Calculated results with some random noise added

Compound  Symmetry  Case  Theory  Energy of the +2/0 transition below the conduction band bottom [eV]
o-HfO2  Pca21  nitrogen in place of one oxygen atom paired with a H_i interstitial  approximate HSE06  4.74